Rough figures, taken from calculations and perturbed at random.

Approximate r²SCAN+rVV10 with HSE06 band edges puts the conduction band offset Ec(MoTe₂) − Ec(In₂Se₃-tet) for a MoTe₂/In2Se3-tet heterobilayer at about 0.08 eV.
For MgBr2 on HfS2, approximate r²SCAN+rVV10 with HSE06 band edges gives the conduction band offset Ec(MgBr₂) − Ec(HfS₂) as about 2.88 eV.
The entry for GaSe on antimonene records the approximate r²SCAN+rVV10 with HSE06 band edges conduction band offset Ec(GaSe) − Ec(antimonene) as about -0.01 eV.
Question: For a PbI₂/PtTeS heterobilayer, what is the conduction band offset Ec(PbI₂) − Ec(PtTeS) in approximate r²SCAN+rVV10 with HSE06 band edges? Answer: about 1.28 eV.
At the approximate r²SCAN+rVV10 with HSE06 band edges level, the conduction band offset Ec(GaS) − Ec(phosphorene) for a GaS/phosphorene heterobilayer is about 0.38 eV.
The approximate r²SCAN+rVV10 with HSE06 band edges data give the conduction band offset Ec(MoTe₂) − Ec(WSi₂N₄) for a MoTe₂/WSi₂N₄ heterobilayer as about -0.67 eV.
Our approximate r²SCAN+rVV10 with HSE06 band edges estimate of the conduction band offset Ec(BiITe) − Ec(GaS) for a BiITe/GaS heterobilayer is about -1.3 eV.
With the approximate r²SCAN+rVV10 with HSE06 band edges functional, the conduction band offset Ec(PtSe₂) − Ec(BiTeCl) for a PtSe₂/BiTeCl heterobilayer works out to about 0.82 eV.
The approximate r²SCAN+rVV10 with HSE06 band edges number for the conduction band offset Ec(WSeS) − Ec(PdS₂) of a WSeS/PdS₂ heterobilayer is about -0.5 eV.
The conduction band offset Ec(Bi₂Te₃) − Ec(Sb₂Te₃) that approximate r²SCAN+rVV10 with HSE06 band edges assigns to a Bi₂Te₃/Sb₂Te₃ heterobilayer is 0.0 eV.
For a Bi₂Te₂S/GeBi₂Te₄ heterobilayer, the conduction band offset Ec(Bi₂Te₂S) − Ec(GeBi₂Te₄) expected from approximate r²SCAN+rVV10 with HSE06 band edges is -0.13 eV.
The conduction band offset Ec(CdBr₂) − Ec(PtSe₂) that approximate r²SCAN+rVV10 with HSE06 band edges assigns to a CdBr₂/PtSe₂ heterobilayer is 0.7 eV.
If you need the conduction band offset Ec(ZrNBr) − Ec(MoSi₂N₄) for a ZrNBr/MoSi₂N₄ heterobilayer, approximate r²SCAN+rVV10 with HSE06 band edges gives -1.13 eV.
In approximate r²SCAN+rVV10 with HSE06 band edges, the conduction band offset Ec(BN) − Ec(InSe) associated with a BN/InSe heterobilayer is about 3.15 eV.
We consider PtSSe on Mo0.25W0.75Te2, for which the approximate r²SCAN+rVV10 with HSE06 band edges conduction band offset Ec(PtSSe) − Ec(Mo₀.₂₅W₀.₇₅Te₂) is about -0.16 eV.
For the conduction band offset Ec(MoSeTe) − Ec(Mo₀.₅W₀.₅S₂) for a MoSeTe/Mo₀.₅W₀.₅S₂ heterobilayer, the approximate r²SCAN+rVV10 with HSE06 band edges value is about 0.80 eV.
For a GaSe/PtSe₂ heterobilayer, the conduction band offset Ec(GaSe) − Ec(PtSe₂) expected from approximate r²SCAN+rVV10 with HSE06 band edges is about 0.51 eV.
